ML estimates for possibly hypothetical materials:

Formula; Space group; Theory; Result
WFe2Pd; I-4m2; ML-r2SCAN meta-GGA; permittivity at 633 nm (ε2) 29.2
Zr3Ga3SnAu2; Pm; ML-r2SCAN meta-GGA; cohesive energy 4.56 eV/atom
ScTa63N64; Fm-3m; ML-r2SCAN meta-GGA; volume 10.9 Å³/atom
I4/mcm Ta2Ni(211) on P42/mnm MoO2(100); -; ML-r2SCAN+rVV10; contact potential -1.77 eV
K3Ca3Fe3Br14; P4mm; ML-r2SCAN+U+rVV10; mean field temperature 41 K
Hg2CdTe3; Cmc21; ML-r2SCAN+rVV10; elastic constant (C44) 11.2 GPa
GaP0.5As0.5/GaAs0.25P0.6875Sb0.0625, strained to GaAs (001); -; ML-HSE06+SOC; predicted second layer's gap 1.59 eV
Co6NiPt; C2/m; ML-r2SCAN meta-GGA; universal anisotropy index 1.81